These calculated values have been blurred a little, so none is exact.

System: a bilayer with WTeSe on top of WTe2 (remark: this method failed a lab check: barrier for holes); functional: approximate r²SCAN+rVV10 with HSE06 band edges; valence band offset (bottom layer relative to the top layer): 0.92 eV.
The predicted valence band offset (bottom layer relative to the top layer) for a bilayer with MoSeS on top of MoS2 (remark: this method failed a lab check: barrier for holes), using approximate r²SCAN+rVV10 with HSE06 band edges, is -0.1 eV.
The approximate r²SCAN+rVV10 with HSE06 band edges value of the valence band offset (bottom layer relative to the top layer) for a bilayer with PtSeS on top of MoTeS (remark: this method failed a lab check: barrier for holes) is 0.76 eV.
Question: For a bilayer with PtTeSe on top of MoSTe (remark: unreliable, as it has next to no gap; this method failed a lab check: barrier for holes), what is the valence band offset (bottom layer relative to the top layer) in approximate r²SCAN+rVV10 with HSE06 band edges? Answer: 0.7 eV.
The valence band offset (bottom layer relative to the top layer) for a bilayer with GaS on top of WSSe (remark: this method failed a lab check: barrier for holes), according to approximate r²SCAN+rVV10 with HSE06 band edges, is about 1.4 eV.
With approximate r²SCAN+rVV10 with HSE06 band edges, the valence band offset (bottom layer relative to the top layer) for WTe2 on HfSe2 (remark: unreliable, as it has next to no gap; this method failed a lab check: barrier for holes) is -0.87 eV.
The approximate r²SCAN+rVV10 with HSE06 band edges data give the valence band offset (bottom layer relative to the top layer) for LaOI on HfS2 (remark: this method failed a lab check: barrier for holes) as about 0.02 eV.
We consider a bilayer with PbBi2Te4 on top of WS2 (remark: this method failed a lab check: barrier for holes), for which the approximate r²SCAN+rVV10 with HSE06 band edges valence band offset (bottom layer relative to the top layer) is about -0.3 eV.
Using approximate r²SCAN+rVV10 with HSE06 band edges, we find that the valence band offset (bottom layer relative to the top layer) for a bilayer with GeH on top of PtTeSe (remark: this method failed a lab check: barrier for holes) is -0.45 eV.
The entry for phosphorene on GaSe (remark: this method failed a lab check: barrier for holes) records the approximate r²SCAN+rVV10 with HSE06 band edges valence band offset (bottom layer relative to the top layer) as about -0.9 eV.
We report the approximate r²SCAN+rVV10 with HSE06 band edges valence band offset (bottom layer relative to the top layer) for WSeTe on In2Se3-oct (remark: unreliable, as it has next to no gap; this method failed a lab check: barrier for holes) as about -1.25 eV.
The approximate r²SCAN+rVV10 with HSE06 band edges value of the valence band offset (bottom layer relative to the top layer) for GeSe on phosphorene (remark: this method failed a lab check: barrier for holes) is about -0.58 eV.
The approximate r²SCAN+rVV10 with HSE06 band edges data give the valence band offset (bottom layer relative to the top layer) for GeSe on InSe (remark: this method failed a lab check: barrier for holes) as -1.0 eV.
Within the approximate r²SCAN+rVV10 with HSE06 band edges approximation, the valence band offset (bottom layer relative to the top layer) for a bilayer with BiOI on top of MoSi2N4 (remark: this method failed a lab check: barrier for holes) takes the value 1.09 eV.
For a system consisting of PtSTe on HfSSe (remark: this method failed a lab check: barrier for holes), the approximate r²SCAN+rVV10 with HSE06 band edges valence band offset (bottom layer relative to the top layer) is -0.84 eV.
Within approximate r²SCAN+rVV10 with HSE06 band edges, the valence band offset (bottom layer relative to the top layer) for a bilayer with PbI2 on top of BiITe (remark: this method failed a lab check: barrier for holes) comes to about 0.84 eV.
